Calculated results with some random noise added

approximate HSE run on HfO2 [Pca21], Si on Hf's site next to interstitial O finished: trap level E_t − E_v (+1/0) = 1.33 eV
approximate HSE run on 2H-AlN, interstitial H adjacent to an Al vacancy finished: trap level E_t − E_v (0/-1) = 1.63 eV
approximate r²SCAN run on fcc Cu, migration of the Ti_{Cu}–V_{Cu} pair finished: migration barrier for 3D diffusion = 1.13 eV
approximate HSE run on C [Fd-3m], Ge on C's site next to S on C's site finished: trap level E_t − E_v (+2/+1) = 2.33 eV
approximate HSE run on rhombohedral LaAlO3 [R-3c], N on O's site next to a vacancy of Al finished: association energy for neutral defects (positive = bound) = 3.86 eV
approximate HSE run on sinoite (Si2N2O), F substituting for O adjacent to B substituting for Si finished: association energy for (B_{Si}–F_{O})^{0} from B_{Si}^{-1} + F_{O}^{+1} (positive = bound) = 3.1 eV
approximate HSE run on ordered ferroelectric Hf0.5Zr0.5O2, interstitial Pt diffusion, +2 charge state finished: migration barrier along [1 0 0] = 2.03 eV
approximate HSE run on ZnGaInO4 [P2/m], interstitial H adjacent to a Ga vacancy, ordered alloy (remark: the host may rearrange around v_Ga–H_i(+1); the host may rearrange around v_Ga(0); v_Ga can rearrange into a lower defect) finished: association energy for (V_{Ga}–H_{i})^{+1} from V_{Ga}^{0} + H_{i}^{+1} (positive = bound) = 1.78 eV
approximate HSE run on wurtzite GaN [P63mc], B on Ga's site next to Be on Ga's site finished: association energy for n-type limit, E_F = E_c (positive = bound) = -0.07 eV
approximate r²SCAN run on Ir [Fm-3m], Cu migration by the vacancy mechanism, fcc, on Ir's site, paired with a vacancy of Ir finished: migration barrier for 3D diffusion = 1.89 eV
approximate HSE run on garnet Al5Y3O12, interstitial W diffusion, +2 charge state, unpaired electrons: 2 finished: migration barrier for 3D diffusion = 1.89 eV
approximate HSE run on beta-Si3N4, Si vacancy adjacent to Ti substituting for Si (remark: Ti_Si–v_Si(0) can rearrange into a lower defect; the host may rearrange around Ti_Si–v_Si(0); the host may rearrange around Ti_Si–v_Si(-1); Ti_Si–v_Si can rearrange into a lower defect) finished: trap level E_t − E_v (0/-1) = 1.6 eV
approximate HSE run on c-BAs, Si substituting for B adjacent to Be substituting for B finished: association energy for n-type limit, E_F = E_c (positive = bound) = 0.71 eV
approximate HSE run on rutile SnO2 [P4_2/mnm], Nb substituting for Sn adjacent to N substituting for O finished: association energy for neutral defects (positive = bound) = 0.83 eV
approximate HSE run on bixbyite In2O3, interstitial Cu diffusion, +1 charge state finished: migration barrier for 3D diffusion = 0.37 eV
approximate HSE run on 4H-SiC [P6_3mc], interstitial N adjacent to Ti substituting for Si (remark: Ti_Si–N_i can rearrange into a lower defect; N_i can rearrange into a lower defect) finished: association energy for (Ti_{Si}–N_{i})^{+2} from Ti_{Si}^{0} + N_{i}^{+2} (positive = bound) = 0.7 eV
approximate HSE run on zincblende GaSb, interstitial Si diffusion, +2 charge state finished: migration barrier for 3D diffusion = 1.35 eV
approximate r²SCAN run on MoS2 [P63/mmc], N migration by the vacancy mechanism, bulk 2H, on S's site, paired with a vacancy of S, charge +1 (remark: In r2SCAN, at the highest saddle, a mostly empty level lies below the host's valence edge, so the defect may not quite hold this charge there) finished: (0 0 1) in-plane migration barrier = 3.55 eV
approximate HSE run on MgO [Fm-3m], B substituting for Mg adjacent to B substituting for Mg finished: association energy for (B_{Mg}–B_{Mg})^{-1} from B_{Mg}^{-1} + B_{Mg}^{0} (positive = bound) = 4.54 eV
approximate HSE run on cubic GaAs, Sn substituting for Ga adjacent to In substituting for Ga finished: association energy for neutral defects (positive = bound) = -0.07 eV
approximate HSE run on diamond cubic Si, substitutional Pt dopant adjacent to a substitutional Bi dopant finished: association energy for E_F = E_v + E_g/2 (positive = bound) = -0.04 eV
approximate HSE run on m-ZrO2, N substituting for O adjacent to Ge substituting for Zr (remark: Ge_Zr–N_O(+5) has rearranged away from the named sites) finished: trap level E_t − E_v (+5/+4) = 1.06 eV
approximate HSE run on alpha-SnO [P4/nmm], Ga on Sn's site next to a vacancy of Sn finished: association energy for E_F = E_v + E_g/2 (positive = bound) = 1.15 eV
approximate HSE run on hexagonal BN, Be substituting for B adjacent to B on the N site (remark: B_N–Be_B(+3) may not be converged; B_N(+1) may not be converged) finished: association energy for (B_{N}–Be_{B})^{+3} from B_{N}^{+1} + Be_{B}^{0} + 2 h⁺ (positive = bound) = 5.97 eV
approximate r²SCAN run on zincblende ZnS, interstitial Ta diffusion, +2 charge state, unpaired electrons: 3 (remark: If the spin changes on the way, to 1 unpaired electrons, the barrier in r2SCAN could be as low as 1.21 eV; If the spin changes on the way, to 1 unpaired electrons, the barrier in HSE06 could be as low as 1.48 eV) finished: migration barrier for 3D diffusion = 1.63 eV
approximate HSE run on anatase TiO2, Y substituting for Ti adjacent to N substituting for O (remark: N_O–Y_Ti(+4) has rearranged away from the named sites; N_O–Y_Ti(+4) may not be converged; the host may rearrange around N_O–Y_Ti(+4)) finished: trap level E_t − E_v (+4/+1) = 2.08 eV
approximate HSE run on alpha-quartz SiO2 [P3_221], interstitial Na adjacent to Mg substituting for Si (remark: the host may rearrange around Mg_Si–Na_i(+2); the host may rearrange around Mg_Si–Na_i(+1)) finished: trap level E_t − E_v (+2/+1) = 0.77 eV
approximate HSE run on zincblende ZnSe, interstitial C diffusion, neutral, unpaired electrons: 2 (remark: If the spin changes on the way, to 0 unpaired electrons, the barrier in r2SCAN could be as low as 0.99 eV; If the spin changes on the way, to 0 unpaired electrons, the barrier in HSE06 could be as low as 0.88 eV; In r2SCAN, in the smaller cell, this record's own spin lies at only 0.86 eV at the highest saddle of the path with 0 unpaired electrons) finished: migration barrier for 3D diffusion = 1.38 eV
approximate HSE run on wurtzite ZnO [P63mc], Li on Zn's site next to N on O's site (remark: Li_Zn probably holds its hole too weakly here) finished: association energy for (Li_{Zn}–N_{O})^{-1} from Li_{Zn}^{-1} + N_{O}^{0} (positive = bound) = 0.5 eV
approximate r²SCAN run on bulk 2H-WS2, interstitial Zn diffusion, +2 charge state finished: (0 0 1) in-plane migration barrier = 0.66 eV
approximate HSE run on zircon-type HfSiO4, Y substituting for Hf adjacent to Ti substituting for Hf finished: trap depth E_c − E_t (-2/-3) = 0.22 eV
approximate HSE run on ZB InP, P vacancy adjacent to S substituting for P (remark: the host may rearrange around S_P–v_P(0)) finished: association energy for neutral defects (positive = bound) = 0.67 eV